Values estimated by a neural network for materials that may not exist (not first-principles results):

With ML-r2SCAN, we obtain for the Ca_Gd + Gd_Ca antisite pair in Ca₂Gd₂O₅ (calcium gadolinium oxide) [P6₃/mmc, No. 194] (charge: 0) an energy required to interchange two atoms on nearby lattice sites of 0.4 eV.
Calculations on the K_Pb + Pb_K antisite pair in KPb₂Cl₅ (potassium lead chloride) [I4/mcm, No. 140] (charge: 0) with ML-r2SCAN+rVV10 yield an energy required to interchange two atoms on nearby lattice sites of 0.3 eV.
Calculations on the Ag_Au + Au_Ag antisite pair in intermetallic Au₅Ag₂ [C2/m, No. 12] (charge: 0) with ML-r2SCAN yield an energy required to interchange two atoms on nearby lattice sites of 0.0 eV.
Calculations on the Er_As + As_Er antisite pair in Er₂Ni₁₂As₇ (erbium nickel arsenide) [P6̄, No. 174] (charge: 0) with ML-r2SCAN yield an energy required to interchange two atoms on nearby lattice sites of 2.5 eV.
With ML-r2SCAN, we obtain for the Pt_Se + Se_Pt antisite pair in Pt₆SeNi₁₂ [R3̄, No. 148] (charge: 0) an energy required to interchange two atoms on nearby lattice sites of 0.5 eV.
With ML-r2SCAN, we obtain for the Sb_Mg + Mg_Sb antisite pair in Mg₉VSb₅₄Mo₆ [Fd3̄m, No. 227] (charge: 0) an energy required to interchange two atoms on nearby lattice sites of 1.2 eV.
Calculations on the Ge_Ir + Ir_Ge antisite pair in AcSc₃Ni₂Ge₉Ir₃ [P1̄, No. 2] (charge: 0) with ML-r2SCAN yield an energy required to interchange two atoms on nearby lattice sites of 1.4 eV.
With ML-r2SCAN, we obtain for the Rb_Pd + Pd_Rb antisite pair in intermetallic RbPd [Cmcm, No. 63] (charge: 0) an energy required to interchange two atoms on nearby lattice sites of 2.4 eV.
With ML-r2SCAN, we obtain for the Sn_Ti + Ti_Sn antisite pair in Ti₄SnBi₂O₁₃ (titanium tin bismuth oxide) [Pc, No. 7] (charge: 0) an energy required to interchange two atoms on nearby lattice sites of 0.0 eV.
With ML-r2SCAN, we obtain for the Sn_In + In_Sn antisite pair in intermetallic Ni₃In₂Sn [P6̄m2, No. 187] (charge: 0) an energy required to interchange two atoms on nearby lattice sites of 0.3 eV.
With ML-r2SCAN, we obtain for the Se_Sb + Sb_Se antisite pair in TlSbSe₂ [P2₁/m, No. 11] (charge: 0) an energy required to interchange two atoms on nearby lattice sites of 2.0 eV.
Calculations on the Cd_S + S_Cd antisite pair in Cd₅TeS₄ [P3m1, No. 156] (charge: 0) with ML-r2SCAN+rVV10 yield an energy required to interchange two atoms on nearby lattice sites of 3.4 eV.
With ML-r2SCAN+rVV10, we obtain for the Sb_Sc + Sc_Sb antisite pair in ScSbAs₂ [I4̄2d, No. 122] (charge: 0) an energy required to interchange two atoms on nearby lattice sites of 0.7 eV.
Calculations on the Mo_U + U_Mo antisite pair in intermetallic U₂Mo [Fmmm, No. 69] (charge: 0) with ML-r2SCAN yield an energy required to interchange two atoms on nearby lattice sites of 0.5 eV.
With ML-r2SCAN, we obtain for the Mg_Ni + Ni_Mg antisite pair in Y₂MgSiNi₂P₅ [Fddd, No. 70] (charge: 0) an energy required to interchange two atoms on nearby lattice sites of 1.8 eV.
Calculations on the Bi_Ba + Ba_Bi antisite pair in Ba₂Bi₂O₂Te₃ [P2/c, No. 13] (charge: 0) with ML-r2SCAN+rVV10 yield an energy required to interchange two atoms on nearby lattice sites of 0.8 eV.